Surrogate-model predictions

[estimated r²SCAN+rVV10] trigonal Nd₂O₂S(0001) with a 4H-CdBr₂(0001) [4H polytype] overlayer: interfacial work of separation = 0.42 J/m2
[estimated r²SCAN+rVV10] cubic YIr₂(110) with a tetragonal MnPd(110) overlayer: interfacial work of separation = 3.59 J/m2
[estimated r²SCAN+rVV10] monoclinic SrNb₂O₆(010) with a monoclinic HfSe₃(101) overlayer: interfacial work of separation = 0.62 J/m2
[estimated r²SCAN+rVV10] tetragonal AlInP₂(100) [zincblende (110)] with an orthorhombic YGe(001) overlayer (remark: this method failed a lab check: work of separation): interfacial work of separation = 1.26 J/m2
[estimated r²SCAN+rVV10] P6222 NbGe2(10-11) on Fd-3m LaNi2(100): interfacial work of separation = 2.97 J/m2
[estimated r²SCAN+rVV10] fcc Ag(100) with a hexagonal Re(10-10) overlayer: interfacial work of separation = 3.34 J/m2
[estimated r²SCAN+rVV10] hexagonal Hf₂S(10-12) with a bcc Nb(110) overlayer: interfacial work of separation = 3.53 J/m2
[estimated r²SCAN+rVV10] cubic ScNiBi(110) with a cubic BeSe(110) overlayer: interfacial work of separation = 0.67 J/m2
[estimated r²SCAN+rVV10] hexagonal LaBr₃(10-10) with a hexagonal MoTe₂(0001) overlayer: interfacial work of separation = 0.23 J/m2
[estimated r²SCAN+rVV10] spinel Co₃O₄(100) with a cubic ScS(100) overlayer (remark: this method failed a lab check: work of separation): interfacial work of separation = 3.81 J/m2
[estimated r²SCAN+rVV10] Ni(111) on ζ-Fe2N-type Mo₂C(111) (remark: this method has passed no lab check, and failed one on pairs that react): interfacial work of separation = 3.59 J/m2
[estimated r²SCAN+rVV10] rhombohedral Ti₅Al₂C₃(0001) with a tetragonal TaO₂(100) overlayer: interfacial work of separation = 3.23 J/m2
[estimated r²SCAN+rVV10] orthorhombic RuGa₂(001) with an α-Ti₃AlC₂(0001) overlayer (remark: this method failed a lab check: work of separation): interfacial work of separation = 4.4 J/m2
[estimated r²SCAN+rVV10] hexagonal ZrB₂(10-11) with a MAX-phase Ti₂GaN(0001) overlayer: interfacial work of separation = 4.17 J/m2
[estimated r²SCAN+rVV10] cubic TiC(100) with a hexagonal CrSb(10-10) overlayer: interfacial work of separation = 1.85 J/m2
[estimated r²SCAN+rVV10] orthorhombic SrNbO₃(010) with a CrB-type NiB(111) overlayer: interfacial work of separation = 2 J/m2
[estimated r²SCAN+rVV10] P63/mmc AuSn(10-11) on Pm-3m TiRu(100): interfacial work of separation = 3.7 J/m2
[estimated r²SCAN+rVV10] tetragonal HfO₂(001) with an antifluorite Be₂C(111) overlayer: interfacial work of separation = 1.25 J/m2
[estimated r²SCAN+rVV10] Pm-3m PrMg(110) on I4/mmm Gd2BiO2(101): interfacial work of separation = 1.71 J/m2
[estimated r²SCAN+rVV10] cubic BaMoO₃(100) with a C15 HfMo₂(100) overlayer: interfacial work of separation = 3.46 J/m2
[estimated r²SCAN+rVV10] Cd(0001) on bismite-type Bi₂O₃(−101) (remark: this method failed a lab check: a work of adhesion's change between two substrates): interfacial work of separation = 0.57 J/m2
[estimated r²SCAN+rVV10] orthorhombic SrNbO₃(010) with a fcc Th(111) overlayer: interfacial work of separation = 1.99 J/m2
[estimated r²SCAN+rVV10] Fm-3m Li2Te(111) on R-3m RbLuSe2(11-20): interfacial work of separation = 0.46 J/m2
[estimated r²SCAN+rVV10] Cmcm ZrSi2(021) on P63/mmc Tb(10-11): interfacial work of separation = 3 J/m2